Estimates from a network trained on simulations (not simulated directly):

ML-r²SCAN run on Rb2PbCdCl6 (rubidium lead cadmium chloride) in #225 finished: optical dielectric constant = 3.22
ML-r²SCAN run on Rh5Tl5Nb3Zr2Li5 in #46 finished: optical dielectric constant = 21.5